Estimates for ideal, clean interfaces

When orthorhombic BaSi$_{2}$O$_{5}$ (100)/orthorhombic GeSe (100) is calculated with estimated r²SCAN+rVV10, the work of separation per unit area is 0.38 J m⁻².